These calculated values have been blurred a little, so none is exact.

With exchange and correlation described by approximate r2SCAN, the metastable ε(2−/−) − E_v for Ta on Hf's site next to interstitial N in monoclinic HfO2 (P21/c) (remark: Ta_Hf–N_i(-2) can rearrange into a lower defect; Ta_Hf–N_i can rearrange into a lower defect) is 2.6 eV.
The approximate r2SCAN prediction for the E_m in the (0 1 0) plane (upper bound) of P migration by the interstitial mechanism in HfZrO4 (Pc, ordered ferroelectric, charge -1) is 1.0 eV.
Method: approximate r2SCAN+rVV10 with HSE06 band edges; property: valence band offset (SiO₂ relative to AlF₃); structure: SiO₂ (001) (P4₁2₁2) deposited on rhombohedral AlF₃ (01-12); value: about 2.0 eV.
Next is the magnesium-nitrogen pair (Mg_{Al}–N_{O}) in alpha-alumina (R-3c), where approximate r2SCAN puts the ε(+/2+) − E_v at 0.9 eV.
We consider a Σ3(111) grain boundary in Mo with S for its tight atom, for which the approximate r2SCAN (Ansatz, on a learned potential's structure, coarse mesh) GB segregation energy E_seg per defect is -2.63 eV.
Note on boron replacing silicon at site 1 (surrounded by 2 Ge and 2 Si) in atomic layer 3 of sample 1 of an amorphous Ti₀.₅₀(Si,Ge)0.50 contact on Si₀.₅Ge₀.₅: E_seg relative to the bulk with approximate r2SCAN (VASP, relaxed) is -0.4 eV.
Here the association energy (positive = bound) for neutral pair from neutral constituents for Cd on Ga's site next to N on P's site in zinc-blende GaP (F-43m) is given by approximate HSE06 as about 0.5 eV.
Approximate HSE06 predicts the association energy (positive = bound) for (B_{C}–Si_{C})[0] from B_{C}[−] + Si_{C}[0] + h⁺ for the boron-silicon pair (B_{C}–Si_{C}) in diamond (carbon) to be 0.1 eV.
The approximate HSE06 prediction for the migration energy along [1 -1 0] of migration of the fluorine interstitial in rutile titanium dioxide (P4₂/mnm, q = +1) (remark: At the highest saddle the closed shell isn't the lowest electronic state) is about 3.07 eV.
Approximate r2SCAN predicts the 3D migration energy barrier E_m for migration of the Cu_{Nb}–Vac_{Nb} pair in niobium to be 1.02 eV.
The predicted association energy (positive = bound) for (As_{Si}–Vac_{Si})[+] from As_{Si}[+] + Vac_{Si}[0] for the arsenic-vacancy pair (As_{Si}–Vac_{Si}) in zinc-blende SiGe (an ordered alloy) (remark: As_Si–v_Si(+1) can rearrange into a lower defect), using approximate r2SCAN, is about 0.0 eV.
